Compound, Space group, System, Functional, Result
Y3BiTe6, R-3m, (0001)-oriented surface, ML-r2SCAN+rVV10, E_vac − E_VBM 5.94 eV
CuPt7Ti, P312, -, ML-r²SCAN, K_0 252 GPa
SrCaO4, P-1, -, ML-PBE0, ε_s 10.3
interface between TiPt8 and H-terminated diamond(110), -, -, ML-r²SCAN, energy per unit interface area 0.79 J/m2